Zn0.5625Cd0.4375Se/In0.4375Ga0.5625As0.0625P0.9375 interface, coherently strained to (110)-oriented GaAs by ML-HSE06 + SOC (remark: this method failed a lab check) -> electron barrier from the first layer into the second 0.37 eV
Hg0.0625Cd0.1875Mg0.75Se/In0.1875Al0.75Ga0.0625As0.25Sb0.75 interface, coherently strained to (110)-oriented InAs by ML-HSE06 + SOC (remark: this method failed a lab check) -> electron barrier from the first layer into the second 0.67 eV
Zn0.75Mg0.25Se/In0.125Al0.875As on GaAs(001) by ML-HSE06 + SOC (remark: this method failed a lab check) -> electron barrier from the first layer into the second 0.13 eV
Si0.78125Ge0.1875Sn0.03125/Si0.9375Sn0.0625 on Si0.75Ge0.25(110) by ML-HSE06 + SOC (remark: this method failed a lab check) -> electron barrier from the first layer into the second -0.08 eV
GaSb/Ge interface, coherently strained to (110)-oriented GaAs by ML-HSE06 + SOC (remark: this method failed a lab check) -> electron barrier from the first layer into the second 0.11 eV
Zn0.6875Cd0.3125Se/In0.25Ga0.75As0.625P0.375 interface, coherently strained to (110)-oriented Ge by ML-HSE06 + SOC (remark: this method failed a lab check) -> electron barrier from the first layer into the second 0.13 eV
InAs/In0.1875Al0.8125As0.125Sb0.875 interface, coherently strained to (110)-oriented InP0.5625Sb0.4375 by ML-HSE06 + SOC (remark: this method failed a lab check) -> electron barrier from the first layer into the second 1.50 eV
ZnS0.1875Se0.4375Te0.375/Al0.375Ga0.625As0.8125P0.1875 on GaAs(110) by ML-HSE06 + SOC (remark: this method failed a lab check) -> electron barrier from the first layer into the second 0.14 eV
In0.5625Ga0.4375P/In0.0625Al0.9375As interface, coherently strained to (001)-oriented InP by ML-HSE06 + SOC (remark: this method failed a lab check) -> electron barrier from the first layer into the second 0.21 eV
CdSe0.3125Te0.6875/In0.625Al0.375Sb interface, coherently strained to (001)-oriented GaSb by ML-HSE06 + SOC (remark: this method failed a lab check) -> electron barrier from the first layer into the second 0.55 eV
Si0.125Ge0.875/Si0.15625Ge0.71875Sn0.125 interface, coherently strained to (001)-oriented Si0.6875Ge0.3125 by ML-HSE06 + SOC (remark: this method failed a lab check) -> electron barrier from the first layer into the second -0.11 eV
Zn0.375Cd0.625Se/MgSe interface, coherently strained to (001)-oriented Zn0.625Cd0.375Se by ML-HSE06 + SOC (remark: this method failed a lab check) -> electron barrier from the first layer into the second 1.03 eV
Ge0.875Sn0.125/Zn0.4375Cd0.5625S on Si0.03Ge0.97(001) by ML-HSE06 + SOC (remark: this method failed a lab check) -> electron barrier from the first layer into the second -0.13 eV
In0.8125Ga0.1875As0.625Sb0.375/InAs0.25P0.75 interface, coherently strained to (110)-oriented InP by ML-HSE06 + SOC (remark: this method failed a lab check) -> electron barrier from the first layer into the second 0.07 eV
In0.625Ga0.375As0.9375Sb0.0625/In0.875Ga0.125P interface, coherently strained to (001)-oriented InP by ML-HSE06 + SOC (remark: this method failed a lab check) -> electron barrier from the first layer into the second 0.40 eV
In0.375Ga0.625As/AlAs0.375Sb0.625 interface, coherently strained to (110)-oriented InP by ML-HSE06 + SOC (remark: this method failed a lab check) -> electron barrier from the first layer into the second 0.81 eV
In0.75Ga0.25As0.1875P0.8125/Al0.875Ga0.125As0.4375P0.5625 on GaAs(001) by ML-HSE06 + SOC (remark: this method failed a lab check) -> electron barrier from the first layer into the second 0.09 eV
GaAs0.125P0.875/Hg0.0625Cd0.9375Te interface, coherently strained to (001)-oriented GaSb by ML-HSE06 + SOC (remark: this method failed a lab check) -> electron barrier from the first layer into the second 0.54 eV
Al0.5Ga0.5As0.875Sb0.125/Al0.625Ga0.375As0.625Sb0.375 interface, coherently strained to (001)-oriented GaAs by ML-HSE06 + SOC (remark: this method failed a lab check) -> electron barrier from the first layer into the second -0.10 eV
AlSb/In0.375Al0.625As0.3125Sb0.6875 interface, coherently strained to (001)-oriented In0.25Al0.75Sb by ML-HSE06 + SOC (remark: this method failed a lab check) -> electron barrier from the first layer into the second -0.34 eV
In0.25Ga0.75As0.25Sb0.75/In0.6875Al0.125Ga0.1875As interface, coherently strained to (001)-oriented In0.125Al0.875Sb by ML-HSE06 + SOC (remark: this method failed a lab check) -> electron barrier from the first layer into the second -0.32 eV
In0.25Ga0.75P0.375Sb0.625/Al0.625Ga0.375As0.5Sb0.5 interface, coherently strained to (001)-oriented InP by ML-HSE06 + SOC (remark: this method failed a lab check) -> electron barrier from the first layer into the second 0.41 eV
Zn0.125Cd0.1875Mg0.6875S/AlAs interface, coherently strained to (001)-oriented GaAs by ML-HSE06 + SOC (remark: this method failed a lab check) -> electron barrier from the first layer into the second 0.11 eV
In0.125Al0.125Ga0.75As0.125P0.875/In0.625Ga0.375P interface, coherently strained to (110)-oriented InP by ML-HSE06 + SOC (remark: this method failed a lab check) -> electron barrier from the first layer into the second -0.08 eV
InAs0.3125P0.6875/In0.3125Al0.6875As interface, coherently strained to (001)-oriented InP by ML-HSE06 + SOC (remark: this method failed a lab check) -> electron barrier from the first layer into the second 0.65 eV
In0.75Ga0.25P/Hg0.3125Zn0.0625Cd0.625S interface, coherently strained to (110)-oriented Hg0.1875Mg0.8125S by ML-HSE06 + SOC (remark: this method failed a lab check) -> electron barrier from the first layer into the second -0.70 eV
InAs0.75P0.25/ZnTe interface, coherently strained to (001)-oriented InP by ML-HSE06 + SOC (remark: this method failed a lab check) -> electron barrier from the first layer into the second 1.44 eV
Si0.375Ge0.625/Al0.5625Ga0.4375Sb interface, coherently strained to (110)-oriented GaAs by ML-HSE06 + SOC (remark: this method failed a lab check) -> electron barrier from the first layer into the second -0.16 eV
AlAs0.875P0.125/AlAs0.125P0.4375Sb0.4375 interface, coherently strained to (001)-oriented GaAs by ML-HSE06 + SOC (remark: this method failed a lab check) -> electron barrier from the first layer into the second -0.05 eV
Zn0.0625Cd0.5625Mg0.375Te/CdTe interface, coherently strained to (110)-oriented CdTe by ML-HSE06 + SOC (remark: this method failed a lab check) -> electron barrier from the first layer into the second -0.32 eV
In0.5625Ga0.4375As/MgSe on InP(001) by ML-HSE06 + SOC (remark: this method failed a lab check) -> electron barrier from the first layer into the second 1.07 eV
In0.3125Ga0.6875As0.9375Sb0.0625/ZnS0.8125Se0.1875 interface, coherently strained to (001)-oriented GaAs by ML-HSE06 + SOC (remark: this method failed a lab check) -> electron barrier from the first layer into the second 0.49 eV